According to ML-r2SCAN+rVV10 with HSE06 band edges, La2Sn2O7 (100) (Fd-3m) contacted by Y2BiO2 (101) (I4/mmm) (remark: this method failed a lab check) has an n-SBH of 0.8 eV.
According to ML-r2SCAN+rVV10, RhSi (100) (P213) with a Sn (110) (I41/amd) overlayer (remark: this method failed a lab check) has an interfacial work of separation of 1.7 J/m².
At the ML-HSE06+SOC level, the interface of In0.1875Al0.125Ga0.6875As0.75P0.25 with GaAs, coherently strained to (110)-oriented GaAs (remark: this method failed a lab check) shows a VBO (In0.1875Al0.125Ga0.6875As0.75P0.25 relative to GaAs) of -0.1 eV.
According to ML-r²SCAN, Co3Si6Ir (space group P21/c, no. 14) has a shear elastic modulus of 99 GPa.